Approximate values: calculated results with some random noise added.

For the ΔE$_{seg}$ (Si$_{0.75}$Ge$_{0.25}$ bulk → interface) of Se substituting for Ge or Si at the Si$_{0.75}$Ge$_{0.25}$/Si(110) heterointerface (0.6×10¹⁴ atoms/cm²) (remark: the alloy is an ordered stand-in), approximate r²SCAN yields 0.09 eV.
In approximate r²SCAN, the free energy change per solute atom on segregation from the bulk to grain boundaries associated with Ba solute in Ru at 850 K is -1.5 eV.
System: As for Ge in plane 3 (site 1, with 4 Ge as neighbours) at a contact of amorphous Ti0.50Ge0.50 on Ge, sample 2; functional: approximate r2SCAN (VASP, unrelaxed); shift in the Schottky barrier for electrons: -0.61 eV.
As for Pm-3m CuAu$_{3}$ (110) on top of F-43m CdS (110) (remark: this method failed a lab check: a barrier's change between two metals on one substrate), the n-SBH with approximate r2SCAN+rVV10 with HSE06 band edges comes out at 0.73 eV.
If approximate r²SCAN is used for O at the C position complexed with Ti at the Si position (OC–TiSi) in 4H-silicon carbide, the resulting E$_{b}$ (energy released on pairing) for O$_{C}$ (q = +2) + Ti$_{Si}$ (q = 0) → (O$_{C}$–Ti$_{Si}$) (q = +2) is 0.99 eV.
Checked the approximate r²SCAN upper bound on the 3D migration barrier for P diffusing interstitially in monoclinic hafnium dioxide (1- charge state) and got 2.2 eV.
Approximate HSE | Al at the Hf position complexed with Y at the Hf position (AlHf–YHf) in monoclinic hafnium dioxide (#14) | metastable (−/2−) defect level above the top of the valence band | about 1.38 eV
For B solute in Pd at 450 K, approximate r²SCAN gives the free energy change per solute atom on segregation from the bulk to grain boundaries as about -0.24 eV.
Note on Al replacing Ge in layer 1 at an amorphous Ti$_{0.50}$(Si,Ge)0.50 contact to Si$_{0.5}$Ge$_{0.5}$ (sample 10, site 2, nearest neighbours: 3 Ti, 2 Ge, 1 Si): segregation energy with respect to a bulk site with approximate HSE06 + SOC is about -0.6 eV.
Density functional theory with approximate HSE06 (Ansatz, on a learned potential's structure, coarse mesh) puts the average segregation energy per defect for the Ru (10-11) GB with O_i at site 1 in a 2× cell at about -1.18 eV.
The predicted highest saddle-point energy for solute jumps for the Y–vacancy pair moving on the Al sublattice in wurtzite aluminum nitride (3- charge state), using approximate r²SCAN, is 0.61 eV.
The approximate HSE prediction for the (0/−) defect level above the top of the valence band of Cl at the O position complexed with Cl at the O position (ClO–ClO) in alpha-aluminium oxide (#167) (remark: at or just beyond a band edge in HSE06) is about 8.02 eV.
